Estimated by a model fitted to DFT

estimated r2SCAN+rVV10 predicts that a film of NiGe(101) on GaGeTe(0001) (remark: this method failed a lab check: work of separation) has a W_sep of 0.8 J m⁻². estimated r2SCAN+rVV10 predicts that a film of Ir(111) on YbIn(111) has a W_sep of 3.4 J m⁻².